Predictions of a model fitted to DFT for possibly hypothetical materials (not simulated directly):

- Au3Ca2Ge2 (space group C2/m, No. 12): ML-r2SCAN+rVV10, quasi-harmonic to first order mean linear thermal expansion at 300 K by r2SCAN 17.2 10⁻⁶/K
- orthorhombic AgCuS (110) deposited on trigonal CdAs2O6 (10-11): ML-r2SCAN+rVV10 with HSE06 band edges valence offset (film less substrate) 3.54 eV